# Learned estimates of DFT results for known or invented materials

monolayer α-In2Se3 (tetrahedral In down) on TiS2; ML-r²SCAN+rVV10 with HSE06 band edges (remark: this method failed a lab check); electron barrier: 1.4 eV
cubic ZnAl₂O₄(100) with a ZrSi2-type HfGe₂(010) overlayer, fit 3; ML-r²SCAN+rVV10 with HSE06 band edges (remark: this method failed a lab check); electron barrier: 2.2 eV
CrNaP₂O₇ (space group No. 2); ML-r2SCAN; shear modulus: 53 GPa
NH4HCS3 (space group Pccn); ML-r²SCAN+rVV10; hole mass: 2.4 m_e
amorphous SiMgON (23.6 at.% Si, 18.5 at.% Mg, 42.3 at.% O and 15.6 at.% N); an ML model of a learned potential; density: 2.7 g/cm³
Mn₂Pb₇Si₆O₂₁ (space group No. 2), interchange of one Mn atom and one Si atom, charge: 0; ML-r2SCAN; energy to exchange two nearby atoms: 1.7 eV
amorphous potassium silicon sodium oxide (Si/(K+Si+Na) = 0.34, Na/(K+Si+Na) = 0.27); ML-r²SCAN with HSE06's shift (remark: a learned potential made the glass; this method failed a lab check); estimated Tauc gap: 4.7 eV
BiOCl (space group No. 143); ML-r²SCAN and r²SCAN+rVV10; electronic permittivity: 5.1
W₉H₂₀Br₅N (space group No. 82); ML-r²SCAN+rVV10; mean electron effective mass: 2.8 m_e
Na₆O₁₄ (space group No. 11); ML-r2SCAN; estimated band gap: 0.1 eV
Tb₂La₈Sb₅As₅ (space group No. 164); ML-r²SCAN+rVV10 (remark: 4f levels left out); estimated band gap: 0.0 eV
cubic MgAl₂O₄(100)/tetragonal Ba₂SnO₄(001); ML-r²SCAN+rVV10 with HSE06 band edges; valence offset (film less substrate): -1.5 eV